Estimates, from a fitted model

ML-estimated band gap [eV]
RuS1.6Se0.4 is 1.25
Pb0.8Ag0.2Se is 0.40
Bi2O0.6Te2.4 is 0.26
SeTe2TiZn is 0.25
tetragonal Ba2CuO4 (I4/mmm, no. 139) is 0.86
Y2Ge3Se6 is 1.06
Tl1.99Ag0.01InGaSe4 is 1.55
La5Sr4.431Cu1.899N7O4 is 1.49